Surrogate-model predictions

With ML-HSE06, we obtain for the first-neighbour pair formed by Ca occupying one Hf site and one P atom in place of a host O atom in polar orthorhombic HfO2 (remark: shallow levels aren't counted) a transition level above valence band (-1/-3) of 3.17 eV.
With estimated HSE06, we obtain for Ge on Al's site next to interstitial C in θ-Al2O3 (space group C2/m) (remark: shallow levels aren't counted) a ε(+2/+1) referenced to the valence band edge of 2.35 eV.